- (1 1 1) Ga4Cd4TiTeO14 surface [Pbca, no. 61]: ML-DFT-r2SCAN ionization potential (IP) 5.95 eV
- (1 0 0) Mn2Ge3O8 surface [C2/m, no. 12]: ML-DFT-r2SCAN ionization potential (IP) 4.10 eV
- (0 1 1) PbBaRb2Sb2 surface [Pmc2_1, no. 26]: ML-r2SCAN+rVV10 ionization potential (IP) 2.50 eV
- (1 0 -3) ordered Ga0.2Al0.8N surface [P2_1, no. 4]: ML-r2SCAN+rVV10 ionization potential (IP) 5.88 eV